Output of a DFT surrogate for possibly hypothetical materials (not simulated directly).

Calculations on hexagonal Hf (10-11)/cubic NdS (100) with ML-r²SCAN+rVV10 (remark: this method failed a lab check) yield a work of separation W_sep of 1.91 J m-2.